Approximate values: calculated results with some random noise added.

Checked the approximate r2SCAN+rVV10 work of adhesion W_adh for rigid separation for zirconium carbide (100)/1L tin monosulfide (remark: the sheet didn't stay whole) and got about 0.93 J m-2.
The approximate r2SCAN result for the work of adhesion Wad for rigid separation of a largely disordered La₃Cu/alumina gate stack, interfacial oxygen 4.5 nm⁻² (remark: a learned potential made the glass) is 3.3 J m-2.
For purple plague (111)/1L lead iodide, the work of adhesion W_adh for rigid separation expected from approximate r2SCAN+rVV10 is 0.66 J m-2.
The approximate r2SCAN data give the work of adhesion Wad for rigid separation for a crystalline Re₃Ni/alumina gate stack, interfacial oxygen 2 nm⁻² (remark: a learned potential made the glass) as about 1.88 J m-2.
Approximate r2SCAN predicts the work of adhesion Wad for rigid separation for a crystalline beryllium/zirconia gate stack, interfacial oxygen 2 nm⁻² (remark: a learned potential made the glass) to be about 2.19 J m-2.
The approximate r2SCAN work of adhesion Wad for rigid separation for a W₃Ti/zirconia gate stack (remark: a learned potential made the glass) is 3.4 J m-2.
